Surrogate-model predictions

formula  method  remark  work of separation [J/m^2]
cubic YZn (100) covered by α2-Ti3Al (10-10)  ML-estimated r²SCAN+rVV10  -  3.17
R-3m Sb(01-15) on P63/mmc Ru(0001)  ML-estimated r²SCAN+rVV10  -  2.44
orthorhombic AuSn4 (001) covered by fluorite-type NiSi2 (111)  ML-estimated r²SCAN+rVV10  -  1.43
Fm-3m LaS(100) on I-42d AgGaSe2(101)  ML-estimated r²SCAN+rVV10  this method failed a lab check: work of separation  1.29
F-43m NiMnSb(100) on Pm-3m NdCd(110)  ML-estimated r²SCAN+rVV10  -  2.59
Ta (110)/Si-terminated A15-type V3Si (111) interface  ML-estimated r²SCAN+rVV10  this method has passed no lab check, and failed one on pairs that react  4.66
Ce (001)/Si3N4 (10−10) (β-silicon nitride type) interface  ML-estimated r²SCAN+rVV10  this method failed its lab check  2.56
Cmce CoGe2(110) on Fm-3m Ag(110)  ML-estimated r²SCAN+rVV10  -  2.06
orthorhombic Ni2Ge (101) covered by tetragonal Sn (100)  ML-estimated r²SCAN+rVV10  -  2.1
cubic ZrRh3 (110) covered by bcc Mo (111)  ML-estimated r²SCAN+rVV10  -  5.39
tetragonal Pt3Ge (112) covered by cubic V3Sb (110)  ML-estimated r²SCAN+rVV10  -  5.68
Fm-3m Pd(111) on C2/m BiSe2(100)  ML-estimated r²SCAN+rVV10  this method failed a lab check: work of separation  2.43
cubic AlP (111)A covered by β-Mg2V2O7 (001)  ML-estimated r²SCAN+rVV10  -  1.32
orthorhombic RuSb2 (101) covered by orthorhombic CaSO4 (010)  ML-estimated r²SCAN+rVV10  -  0.36
hcp Os (0001) covered by C40 TaGe2 (0001)  ML-estimated r²SCAN+rVV10  -  4.39
C2/m Ni3Sn4(001) on P63/mmc CuScO2(10-10)  ML-estimated r²SCAN+rVV10  this method failed a lab check: work of separation  0.86
Pm-3m BaSnO3(110) on Fm-3m Na2Te(110)  ML-estimated r²SCAN+rVV10  -  0.83
tetragonal CoSn2 (110) covered by orthorhombic Ru4Si3 (010)  ML-estimated r²SCAN+rVV10  -  2.55
tetragonal MgF2 (100) covered by cubic MgSe2 (100)  ML-estimated r²SCAN+rVV10  -  0.72
tetragonal Sr2TiO4 (001) covered by bcc K (110)  ML-estimated r²SCAN+rVV10  this method failed a lab check: work of separation  0.29
P21/m ZrTe3(001) on I4/mmm ZrAl3(101)  ML-estimated r²SCAN+rVV10  -  1.37
rhombohedral Ca2PI (0001) covered by fcc Au (111)  ML-estimated r²SCAN+rVV10  this method failed a lab check: work of separation  0.34
α-Pt2Si (112) covered by orthorhombic ScGe (111)  ML-estimated r²SCAN+rVV10  -  2.52
Cmcm Pd3S(001) on I4/mcm Ir3Si(110)  ML-estimated r²SCAN+rVV10  -  3.24